## Mg₂PtNi (space group P3̄m1), (101̄0) surface
ML-RPBE results
ΔE_ads(CH₃) at the RPBE level: 0.7 eV

## β-AlGaO₃/β-Ga₂O₃ heterojunction, coherently strained to (010)-oriented β-Al₀.₅Ga₁.₅O₃
an ML model of a dielectric-dependent hybrid + SOC results
remark: this method failed a lab check
valence band offset (first layer relative to the second layer): 0.0 eV

## AlVPt₂ (space group P4/mmm)
ML-r2SCAN meta-GGA results
modulus of elasticity in shear: 107 GPa

## amorphous Sn66Al34 oxide
ML-r2SCAN+rVV10 results
remark: a learned potential made the glass
formation energy E_f: -2.2 eV atom⁻¹

## NiAl(110) (Pm3̄m)/CdSnP₂(110) (I4̄2d)
ML-r2SCAN+rVV10 with HSE06 band edges results
remark: this method failed a lab check
n-type barrier height: 0.1 eV

## Sc₂La₃Ca₃ (space group Immm)
ML-r2SCAN meta-GGA results
enthalpy of formation: 0.1 eV atom⁻¹

## Fm-3m NaF(100) on F-43m K2AgSb(100)
ML-r2SCAN+rVV10 with HSE06 band edges results
valence band offset (film relative to the substrate): -6.0 eV

## Sr₃AgPd₄ (space group P4/mmm), (201) surface
ML-r2SCAN meta-GGA results
vacuum work function: 2.7 eV

## C₇H₈Br₃N (space group P2₁/c)
ML-HSE06 hybrid DFT results
estimated band gap: 3.7 eV

## Ta₄ZrBa₃O₁₅ (space group P4/mbm), (110) surface, from the bulk band edges
ML-r2SCAN meta-GGA results
VBM depth below vacuum: 5.6 eV

## CuCo₂Sc₆ (space group Immm)
ML-r2SCAN meta-GGA results
resistivity ρ at 300 K: 184 μΩ·cm

## LaGa₂/InP(110) interface
ML-r2SCAN meta-GGA results
interfacial energy γ: -0.1 J m-2

## Zr2Fe2Ge2Si (space group C2/m)
ML-r2SCAN meta-GGA results
ω_p: 2.0 eV

## Ru₄V₃Sc (space group Im3̄m), interchange of one Sc atom and one Ru atom, charge: 0
ML-r2SCAN meta-GGA results
ΔE for site exchange of a nearby atom pair: 1.5 eV

## As₂PN₃ (space group I4₁md)
ML-r2SCAN meta-GGA results
optical dielectric constant: 5.7

## BeHgTe₂ (space group I4̄2d)
ML-GW (G0W0@r2SCAN) results
estimated band gap: 2.1 eV

## RuV₂Si₆ (space group Cccm), (010) surface
ML-r2SCAN meta-GGA results
vacuum work function: 4.3 eV

## Mo₃Ge(110) (Pm3̄n)/Ca₂Si(100) (Pnma)
ML-r2SCAN+rVV10 with HSE06 band edges results
remark: this method failed a lab check
n-type barrier height: 0.2 eV

## BaNiC2 (space group P4/mmm), (001) surface
an ML model of the study of adsorption in HSE06 (starting from r2SCAN's structures) results
adsorption energy E_ads of H at the HSE06 level: -0.1 eV

## SrVO₃/AlN(0001) interface
ML-r2SCAN meta-GGA results
interfacial energy γ: -1.8 J m-2

## Mo(110) contact to monolayer ZrSe₃
ML-r2SCAN+rVV10 results
rigid work of separation: 3.3 J m-2

## Zn₂HgMgSe₄ (space group I4̄2m), Li_Hg, under the most favorable growth conditions for the defect
ML-r2SCAN+rVV10 with HSE06 band edges results
remark: further charges may be stable
midgap formation energy: 0.2 eV

## Ru₂AcH₆ (space group P6/mmm), (101̄0) surface
ML-r2SCAN meta-GGA results
vacuum work function: 3.2 eV

## 3C-SiC channel with an a-AlBO₃ dielectric
ML-r2SCAN with hybrid band edges results
remark: a learned potential made the glass; this method failed a lab check
conduction band offset (insulator relative to the semiconductor): 3.2 eV

## monolayer WSi2N4 on 1T-TaSe2
ML-r2SCAN+rVV10 results
rigid work of separation: 0.3 J m-2

## Al₃₂NiSb₃₂ (space group P4̄3m), (210) surface
ML-r2SCAN meta-GGA results
VBM depth below vacuum: 4.8 eV

## Ca3Pt2 (space group R-3), (11-20) surface
ML-r2SCAN meta-GGA results
surface energy per unit area: 0.8 J m-2

## Ge₃₉As₁₁Te₂₆Se₂₄ glass
ML-r2SCAN meta-GGA results
remark: a learned potential made the glass
total dielectric constant (electronic + ionic): 20

## Y18GaNi6Pd2 (space group C2/m)
ML-r2SCAN meta-GGA results
ω_p: 1.6 eV

## GdLi₈O₆ (space group R3̄)
ML-r2SCAN+rVV10 results
bulk elastic modulus: 85 GPa

## LiF(100) (Fm3̄m) grown on Sr₃P₂O₈(011̄2) (R3̄m)
ML-r2SCAN+rVV10 with HSE06 band edges results
valence band offset (film relative to the substrate): -2.5 eV

## monolayer WSe₂ channel with an a-Y₀.₇Ga₀.₃O₁.₅ dielectric
ML-r2SCAN with hybrid band edges results
remark: a learned potential made the glass; this method failed a lab check
conduction band offset (insulator relative to the semiconductor): 2.0 eV